These calculated values have been blurred a little, so none is exact.

The approximate HSE06 hybrid DFT functional places the binding energy of the complex for Fermi level in the middle of the gap (isolated defects minus complex) for P on C's site next to Ti on Si's site in 4H-SiC (P63mc) at about 0.2 eV.
Within approximate r2SCAN meta-GGA, the binding energy of the complex for (Al$_{Ga}$-B$_{Ga}$)$^{0}$ from Al$_{Ga}^{0}$ + B$_{Ga}^{0}$ (isolated defects minus complex) for the boron–aluminum complex (B$_{Ga}$–Al$_{Ga}$) in wurtzite GaN comes to about 0.00 eV.
With the approximate HSE06 hybrid DFT functional, the binding energy of the complex for (P$_{Si}$-Vac$_{N}$)$^{0}$ from P$_{Si}^{+}$ + Vac$_{N}^{-}$ (isolated defects minus complex) for the vacancy–phosphorus complex (Vac$_{N}$–P$_{Si}$) in beta-Si$_3$N$_4$ (remark: P_Si–v_N can rearrange into a lower defect) works out to about 2.43 eV.
When silicon diffusing interstitially in rutile SnO$_2$ (q = +4) (remark: In r2SCAN a form with the displaced host atom further from the guest, or the host further rearranged, lies up to 0.2 eV below the lowest compact form) is treated with approximate r2SCAN meta-GGA, the upper limit of the migration energy for three-dimensional diffusion is about 2.80 eV.
When a tin-on-silicon substitution (Sn$_{Si}$) in β-Si$_3$N$_4$ is treated with approximate HSE06 hybrid DFT, the transition level ε(2−/0) measured from the VBM is 4.62 eV.
The entry for iron diffusing interstitially in ordered zinc-blende SiGe (q = +1, unpaired electrons: 3) (remark: The search reached its limit of time before it had tried every likely hop, so a lower path is likelier than usual) records the approximate HSE06 hybrid DFT three-dimensional migration energy as about 0.53 eV.
Approximate r2SCAN meta-GGA puts the ΔE relative to the closest pair (lowest found, q = +1, d = 4.28 Å) for the vacancy–scandium complex (Vac$_{O}$–Sc$_{Hf}$) in monoclinic HfO$_2$ (P2$_1$/c) at 0.7 eV.
